# Predictions of a model fitted to DFT for real and hypothetical materials (not first-principles results)

With ML-r2SCAN+rVV10, we obtain for As2AuCa2ORh (P2_13, cubic) a bulk modulus K of 88 GPa.

Calculations on La3Ni10B6Rh3 (P-4m2) with ML-DFT (r2SCAN) yield a shear modulus G of 73 GPa.

Calculations on a vacant phosphorus site (VP) in KMg2NaP2 (P4mm, tetragonal) with ML-r2SCAN with HSE06 band edges (remark: further charges may be stable) yield a (0/+) donor level above the valence band of 1.99 eV.

With ML-DFT (r2SCAN), we obtain for Al3MnSc2 (P4/mmm, tetragonal) a ħω_p of 3.36 eV.